Estimates, from a fitted model

# ML-estimated atomic volume Ω [Å³/atom]; ML-estimated melting temperature [kelvins]
KBr0.97N0.03 (Fm-3m, no. 225): 35.8 938
SnPt3S5: 19.34 1331
KH5C6Br2O6: 12.86 458
MoAs2NCl12 (P21/c, no. 14): 26.9 313
CoH17Ni2N5BrO4: 9.03 674
Mg9Cr6F2: 16.65 1235
CeIn2Rh: 22.3 1455
KMgRhF6: 13.71 1134
Au2InSe: 21.2 860
Ba3BiAs: 40.4 1475
Li2NiC4O4N6H6: 10.13 682
SmRhAl: 19.56 1545
Sr7Nd2ZnMo4O19: 13.79 1904
Ga0.97In0.03P: 20.5 1588
LiLa2CoO6: 11.35 1627
TmGa8Fe4: 14.94 1255